A fitted model's guesses for materials that may not exist:

amorphous Al0.62Si0.38OxNy (N/(N+O) = 0.29) by ML-hybrid DFT (HSE06) (remark: a learned potential made the glass) -> estimated bandgap with tail states 4.34 eV
ZnTiO3 in C2/c, Zn interstitial migration, ion charge: 2, path: the easiest by ML-r2SCAN on a learned potential's paths -> activation barrier for hopping 0.64 eV
ScMgFe4 in F-43m by ML-DFT (r2SCAN) -> plasma frequency ωp 3.92 eV
TiAl3/AlP(110) stack by ML-DFT (r2SCAN) -> interfacial energy per unit area (γ_int) 1.22 J m⁻²